Estimates, from a fitted model

At room temperature the ML-estimated stiffness coefficient C12 of KTlCl2 is approximately 12.6 GPa.
The room-temperature ML-estimated static dielectric constant ε_s in LaTiN3 is 80.
Summary
Eu0.92Ca0.08Pd
ML-estimated formation enthalpy: -0.76 eV per atom
R-3m CsLuSe2, ML-estimated thermal conductivity κ: 0.019 W/(cm K) (RT)
Summary
K3Cr2P9
ML-estimated incompressibility: 41.2 GPa
Answer: the room-temperature ML-estimated lattice constant of R3m Mo0.2Nb0.8Te2 is 7.42 Å.
At ambient conditions the ML-estimated average atomic volume of Cs2FeS2 is 31.3 Å³ per atom.
SrCu2As1.86Sb0.14 is characterized by a room-temperature ML-estimated rigidity of 31 GPa.
Bear in mind that yttrium difluoride has an ML-estimated enthalpy of formation ΔH_f of -3.62 eV/atom.
The ML-estimated mean atomic volume of B2H8BrN (space group C2/c) (room temperature) is 10.42 Å³/atom.
SrCa2Sb2 — ML-estimated band-gap energy: 1.9 electronvolts
ML-estimated band gap of CaCd(GeO3)2 at 300 K: 3.60 eV